Estimates for ideal, clean interfaces

compound & functional & remark & work of separation [J m⁻²] \\
\hline
P21/m ZrSe3(001) on R3c LiTaO3(11-20) & ML-predicted r2SCAN+rVV10 & - & 0.33 \\
Pnma Co2Si(100) on C2/c Nb2O5(111) & ML-predicted r2SCAN+rVV10 & this method failed a lab check: work of separation & 2.16 \\
Fd-3m YRh2(100) on P4_2/n Nb3Si(100) & ML-predicted r2SCAN+rVV10 & - & 4.01 \\
Pm-3m Cu3Au(100) on Cc Ga2Se3(010) & ML-predicted r2SCAN+rVV10 & this method failed a lab check: work of separation & 1.53 \\
Immm V3B4(110) on Fd-3m YNi2(111) & ML-predicted r2SCAN+rVV10 & - & 3.75 \\
Fm-3m Ir(111) on I4_1md TaP(101) & ML-predicted r2SCAN+rVV10 & - & 4.64 \\
Pnma Pt3Ge2(001) on P6_3/mcm Ti5Si3(0001) & ML-predicted r2SCAN+rVV10 & - & 3.59 \\
P-3m1 CaCd2P2(0001) on Fm-3m MnO(100) & ML-predicted r2SCAN+rVV10 & - & 0.83 \\